Surrogate-model predictions

Q: What does ML-r2SCAN+rVV10 give for the hexagonal Ta₄AlC₃(0001)/tetragonal zinc aluminum selenide (001) interface (remark: this method failed a lab check: work of separation)?
A: The ideal work of separation is 2.1 J m⁻².

Task: estimate the ML-r2SCAN+rVV10 result for a rhodium(001) coating on silica(111) (α-cristobalite type) (remark: this method failed a lab check: a work of adhesion's change between two substrates).
Answer: ideal work of separation 1 J m⁻²

Q: What does ML-r2SCAN+rVV10 give for an aluminum(001) coating on rock salt-structured hafnium carbide (001) (remark: this method has passed no lab check, and failed one on pairs that react)?
A: The ideal work of separation is 2.2 J m⁻².

Task: estimate the ML-r2SCAN+rVV10 result for a titanium nitride (001) coating on andalusite-structured Al₂SiO₅(001) (remark: this method failed a lab check: a work of adhesion's change between two substrates).
Answer: ideal work of separation 0.9 J m⁻²

Task: estimate the ML-r2SCAN+rVV10 result for Pm-3m ThRh3(110) on Immm CsS(011) (remark: this method failed a lab check: work of separation).
Answer: ideal work of separation 1.4 J m⁻²

Q: What does ML-r2SCAN+rVV10 give for Fm-3m LaH2(111) on P-3m1 BaMg2As2(0001) (remark: this method failed a lab check: work of separation)?
A: The ideal work of separation is 1 J m⁻².

Task: estimate the ML-r2SCAN+rVV10 result for a CuPd(110) coating on MnP-structured palladium monosilicide (011) (remark: this method has passed no lab check, and failed one on pairs that react).
Answer: ideal work of separation 3.2 J m⁻²

Task: estimate the ML-r2SCAN+rVV10 result for Pnma GdScO3(001) on Pbam Bi2Al4O9(100).
Answer: ideal work of separation 0.9 J m⁻²

Task: estimate the ML-r2SCAN+rVV10 result for the rhombohedral gallium fluoride (0001)/hexagonal tungsten disulfide (0001) interface.
Answer: ideal work of separation 0.2 J m⁻²

Q: What does ML-r2SCAN+rVV10 give for the cubic LaCd(100)/cubic thorium(100) interface?
A: The ideal work of separation is 1.7 J m⁻².

Q: What does ML-r2SCAN+rVV10 give for P42/mnm GeO2(100) on Fm-3m PbS(110)?
A: The ideal work of separation is 0.7 J m⁻².

Task: estimate the ML-r2SCAN+rVV10 result for I4/mmm In(001) on Immm LiC(101) (remark: this method failed a lab check: work of separation).
Answer: ideal work of separation 0.4 J m⁻²

Task: estimate the ML-r2SCAN+rVV10 result for the cubic Co₂FeAl(110)/hexagonal tungsten carbide (101̄1) interface.
Answer: ideal work of separation 4.2 J m⁻²

Q: What does ML-r2SCAN+rVV10 give for the hexagonal vanadium diboride (101̄1)/tetragonal tin(110) interface?
A: The ideal work of separation is 1.5 J m⁻².

Q: What does ML-r2SCAN+rVV10 give for the cubic silver(111)/cubic Co₂MnGa(110) interface?
A: The ideal work of separation is 2.6 J m⁻².

Task: estimate the ML-r2SCAN+rVV10 result for the trigonal titanium ditelluride (0001)/tetragonal iron palladium (001) interface.
Answer: ideal work of separation 1.9 J m⁻²